Calculated results with some random noise added

When interstitial nitrogen diffusion in 4H-SiC (-1 charge state) is calculated with approximate r2SCAN, the E_mig within the (0 0 1) plane is 2.32 eV.
When F on O's site next to Ti on Mg's site in MgO (space group Fm-3m) is calculated with approximate HSE06, the (+3/+2) CTL above the VBM is 2.72 eV.
We ran approximate HSE06 on a substitutional selenium impurity paired with a substitutional sulfur impurity in diamond cubic Si (space group Fd-3m, #227) and found that its pairing energy (EF at midgap, positive means attraction) is 2.54 eV.
When interstitial fluorine paired with nitrogen replacing oxygen in monoclinic ZrO2 (space group P21/c, #14) is calculated with approximate HSE06 (remark: N_O–F_i(+4) can rearrange into a lower defect; the host may rearrange around N_O–F_i(+4); N_O–F_i can rearrange into a lower defect; the host may rearrange around F_i(0); F_i can rearrange into a lower defect), the pairing energy ((N(O)–F(i)) (q = +4) from N(O) (q = +4) + F(i) (q = 0), positive means attraction) is 1.88 eV.